Calculated results with some random noise added

{"compound": "wurtzite zinc oxide", "system": "Si substitutional on Zn neighboring a N substitutional on O (SiZn–NO)", "method": "approximate HSE06", "Eb for N_O¹⁻ + Si_Zn²⁺ ⇌ (N_O-Si_Zn)¹⁺ (> 0 is attractive) [eV]": 1.52}
{"compound": "tetragonal strontium titanate", "space_group": "I4/mcm, no. 140", "system": "H interstitial neighboring a vacant Ti site (H_i–Va_Ti)", "method": "approximate HSE06", "remark": "sensitive to the host's soft mode; the perfect host can distort, which the reference lacks; the host may rearrange around v_Ti–H_i(+1); the host may rearrange around v_Ti(0); v_Ti can rearrange into a lower defect", "Eb for Va_Ti⁰ + H_i¹⁺ ⇌ (Va_Ti-H_i)¹⁺ (> 0 is attractive) [eV]": 1.42}
{"compound": "sinoite (disilicon dinitride oxide)", "system": "vacant Si site neighboring an O-on-N antisite defect (VSi–ON)", "method": "approximate HSE06", "remark": "O_N–v_Si(-3) may not be converged; O_N–v_Si can rearrange into a lower defect; v_Si(-4) may not be converged; v_Si can rearrange into a lower defect", "Eb for O_N¹⁺ + Va_Si⁴⁻ ⇌ (O_N-Va_Si)³⁻ (> 0 is attractive) [eV]": 5.61}
{"compound": "BeO (beryllium oxide)", "space_group": "P6_3mc, no. 186", "system": "migration of the Ru interstitial, wurtzite, charge state +2", "method": "approximate r²SCAN", "3D migration barrier [eV]": 3.08}
{"compound": "bixbyite yttrium oxide", "system": "Zr substitutional on Y neighboring a Ge substitutional on Y (ZrY–GeY)", "method": "approximate HSE06", "Eb for Fermi level in the middle of the gap (> 0 is attractive) [eV]": -0.47}
{"compound": "monoclinic HfO2", "space_group": "P21/c", "system": "Si on Hf's site next to Y on Hf's site", "method": "approximate HSE06", "charge-state transition level (0/1-) under the CBM [eV]": 5.41}
{"compound": "zinc-blende GaAs", "space_group": "F-43m", "system": "Ga on As's site next to Te on As's site", "method": "approximate HSE06", "Eb for Ga_As²⁻ + Te_As¹⁺ ⇌ (Ga_As-Te_As)¹⁻ (> 0 is attractive) [eV]": 0.74}
{"compound": "zinc-blende SiGe", "space_group": "F-43m, no. 216", "system": "Ga substitutional on Si neighboring a Ga substitutional on Si (GaSi–GaSi), chemically ordered alloy", "method": "approximate HSE06", "charge-state transition level (1-/2-) referenced to the VBM [eV]": 0.43}
{"compound": "quartz (silica)", "space_group": "P3_221, no. 154", "system": "F substitutional on O neighboring a F substitutional on O (FO–FO)", "method": "approximate HSE06", "charge-state transition level (0/2-) under the CBM [eV]": 0.68}
{"compound": "In2O3", "space_group": "Ia-3", "system": "C migration by the vacancy mechanism, bixbyite, on O's site, paired with a vacancy of O, charge 0", "method": "approximate r²SCAN", "remark": "r2SCAN's barrier changed by -0.36 eV from the smaller supercell to the larger, so it may not be converged in the cell's size", "migration energy barrier E_mig (for transport at least along [1 1 1]) [eV]": 2.11}
{"compound": "theta-Al2O3", "space_group": "C2/m", "system": "N on O's site next to a vacancy of Al", "method": "approximate HSE06", "remark": "N_O–v_Al(-3) may not be converged; N_O–v_Al can rearrange into a lower defect; v_Al(-3) may not be converged", "Eb for N_O⁰ + Va_Al³⁻ ⇌ (N_O-Va_Al)³⁻ (> 0 is attractive) [eV]": -0.23}
{"compound": "HfSiO4 (hafnium silicate)", "space_group": "I4_1/amd, no. 141", "system": "migration of the Na interstitial, zircon-type, charge state +1", "method": "approximate r²SCAN", "migration energy (Em) parallel to [0 0 1] [eV]": 0.63}
{"compound": "diamond cubic silicon", "system": "substitutional Sn neighboring substitutional S (SnSi–SSi)", "method": "approximate HSE06", "charge-state transition level (2+/1+) under the CBM [eV]": 0.24}
{"compound": "rutile germanium dioxide", "space_group": "P4_2/mnm, no. 136", "system": "As substitutional on Ge neighboring an As substitutional on Ge (AsGe–AsGe)", "method": "approximate HSE06", "remark": "at or just beyond a band edge in HSE06", "charge-state transition level (0/2-) referenced to the VBM [eV]": 4}
{"compound": "periclase (magnesium oxide)", "system": "Ga substitutional on Mg neighboring a B substitutional on Mg (GaMg–BMg)", "method": "approximate HSE06", "Eb for B_Mg¹⁺ + Ga_Mg¹⁺ ⇌ (B_Mg-Ga_Mg)²⁺ (> 0 is attractive) [eV]": -0.21}
{"compound": "monoclinic ZrO2", "space_group": "P21/c", "system": "Cl on O's site next to interstitial F", "method": "approximate HSE06", "remark": "the host may rearrange around Cl_O(+3); F_i(+1) can rearrange into a lower defect; F_i can rearrange into a lower defect", "Eb for Fermi level at the host's own trapped hole's level (> 0 is attractive) [eV]": 1.03}